Machine-learning estimates, not calculations

Q: What does estimated HSE06 give for an interstitial H atom and an interstitial Fe atom side by side in 3C-SiC (remark: shallow levels aren't counted)?
A: The transition level above valence band (+2/+1) is 0.96 eV.